{"formula": "ZnBiInS4", "sg": "Ima2", "xc": "ML-r2SCAN", "mean electron mass [m_e]": 0.41}
{"formula": "BaAsPF8", "sg": "P2_1", "xc": "ML-r2SCAN+rVV10", "mean electron mass [m_e]": 3.3}
{"formula": "CaSiN2", "sg": "Cmce", "xc": "ML-r2SCAN", "mean electron mass [m_e]": 1.08}
{"formula": "Rb4H2ClF", "sg": "P2/m", "xc": "ML-r2SCAN+rVV10", "mean electron mass [m_e]": 0.63}
{"formula": "C14H8N6O4Si", "sg": "P2_12_12", "xc": "ML-r2SCAN+rVV10", "mean electron mass [m_e]": 7.1}
{"formula": "Am2VSb3C2O17", "sg": "P-1", "xc": "ML-r2SCAN+U", "mean electron mass [m_e]": 19.8}
{"formula": "alpha-Ba2ZrF8", "xc": "ML-r2SCAN", "mean electron mass [m_e]": 18.0}
{"formula": "PbC12N4H10Cl2", "sg": "P-1", "xc": "ML-r2SCAN+rVV10", "mean electron mass [m_e]": 3.5}
{"formula": "Pb2AuBr7", "sg": "P-1", "xc": "ML-r2SCAN+rVV10", "mean electron mass [m_e]": 1.85}
{"formula": "K6Ra8Si3Sn2As14", "sg": "P-1", "xc": "ML-r2SCAN+rVV10", "mean electron mass [m_e]": 0.91}
{"formula": "Cu3Al2(PtO3)6", "sg": "P21/c", "xc": "ML-r2SCAN", "mean electron mass [m_e]": 8.5}
{"formula": "K2LiAlF6", "sg": "R-3m", "xc": "ML-r2SCAN", "mean electron mass [m_e]": 0.58}
{"formula": "Rb2InMoCl6", "sg": "Fm-3m", "xc": "ML-r2SCAN+U+rVV10", "mean electron mass [m_e]": 1.09}
{"formula": "C2H8N2O7Bi2Zn2", "sg": "P2_1", "xc": "ML-r2SCAN+U+rVV10", "mean electron mass [m_e]": 1.70}
{"formula": "Se8H8Cl2O", "sg": "P2_1", "xc": "ML-r2SCAN+rVV10", "mean electron mass [m_e]": 1.80}
{"formula": "Be6Se4I4", "sg": "P-1", "xc": "ML-r2SCAN+rVV10", "mean electron mass [m_e]": 0.65}